# Neural-network predictions for real and hypothetical materials (not first-principles results)

ML-r2SCAN+rVV10 run on amorphous 48.1Ta₂O₅–37.6GeO₂–12TeO₂–2.3Nb₂O₅ (mol%) (remark: a learned potential made the glass) finished: mass density = 6.42 g/cc
ML-r2SCAN+rVV10 run on amorphous 31.2SnO₂–15.6In₂O₃–28.9CaO–24.3MgO (mol%) (remark: a learned potential made the glass) finished: mass density = 5.25 g/cc
ML-r2SCAN+rVV10 run on amorphous 37Y₂O₃–63SiO₂ (mol%) (remark: a learned potential made the glass) finished: mass density = 4.06 g/cc
ML-r2SCAN+rVV10 run on amorphous 55Al₂O₃–45GeO₂ (mol%) (remark: a learned potential made the glass) finished: mass density = 3.71 g/cc
ML-r2SCAN+rVV10 run on amorphous 44.6ZrO₂–28SnO₂–23.8ZnO–3.6Ga₂O₃ (mol%) (remark: a learned potential made the glass) finished: mass density = 5.81 g/cc
ML-DFT-r2SCAN run on Ta₆₈Nb₁₈Al₁₄ amorphous alloy (remark: a learned potential made the glass) finished: mass density = 13.27 g/cc
ML-DFT-r2SCAN run on a-Fe₅₀C₂₆B₁₈Si₆ (remark: a learned potential made the glass) finished: mass density = 6.43 g/cc
ML-DFT-r2SCAN run on W₆₁Ni₃₀Mo₉ amorphous alloy (remark: a learned potential made the glass) finished: mass density = 15.88 g/cc
ML-DFT-r2SCAN run on W₆₅Al₁₇Fe₁₁Cu₇ amorphous alloy (remark: a learned potential made the glass) finished: mass density = 14.85 g/cc
ML-r2SCAN+rVV10 run on a-Ga₁₈Pb₉Se₄₂S₃₁ (remark: a learned potential made the glass) finished: mass density = 4.31 g/cc
ML-r2SCAN+rVV10 run on amorphous 72SiO₂–17ZrO₂–11ZnO (mol%) (remark: a learned potential made the glass) finished: mass density = 2.92 g/cc
ML-r2SCAN+rVV10 run on amorphous 58PbO–35HfO₂–7ZrO₂ (mol%) (remark: a learned potential made the glass) finished: mass density = 8.42 g/cc
ML-r2SCAN+rVV10 run on a-Sn₃₄Sb₂₃Se₄₃ (remark: a learned potential made the glass) finished: mass density = 5.62 g/cc
ML-r2SCAN+rVV10 run on amorphous W62B21Si17 oxynitride with 28% N (remark: a learned potential made the glass) finished: mass density = 5.86 g/cc
ML-DFT-r2SCAN run on Al₈₂Y₁₈ amorphous alloy (remark: a learned potential made the glass) finished: mass density = 3.73 g/cc
ML-r2SCAN+rVV10 run on amorphous 35.4La₂O₃–61.1SiO₂–3.5B₂O₃ (mol%) (remark: a learned potential made the glass) finished: mass density = 4.72 g/cc
ML-r2SCAN+rVV10 run on amorphous Si41Te52S7 (remark: a learned potential made the glass) finished: mass density = 3.98 g/cc
ML-r2SCAN+rVV10 run on a-YO₀.₈₇₉N₀.₄₁₄ (remark: a learned potential made the glass) finished: mass density = 5.01 g/cc
ML-r2SCAN+rVV10 run on a-Si₀.₅₃La₀.₄₃Hf₀.₀₄O₁.₃₂N₀.₃₁ (remark: a learned potential made the glass) finished: mass density = 4.80 g/cc
ML-r2SCAN+rVV10 run on a-W₂₃Ge₁₅Sb₉S₅₃ (remark: a learned potential made the glass) finished: mass density = 5.60 g/cc
ML-r2SCAN+rVV10 run on a-Si₄₂As₃₀Se₂₈ (remark: a learned potential made the glass) finished: mass density = 3.60 g/cc
ML-r2SCAN+rVV10 run on a-Ga₇Te₅₉Se₃₄ (remark: a learned potential made the glass) finished: mass density = 5.30 g/cc
ML-r2SCAN+rVV10 run on amorphous 51.9GeO₂–23.5B₂O₃–24.7SiO₂ (mol%) (remark: a learned potential made the glass) finished: mass density = 2.78 g/cc
ML-r2SCAN+rVV10 run on amorphous As82Si18 oxide (remark: a learned potential made the glass) finished: mass density = 3.76 g/cc